{"formula": "Y2Si3ZnSn4", "sg": "P-4m2", "xc": "ML-DFT-r2SCAN", "volume [Å³/atom]": 23.2}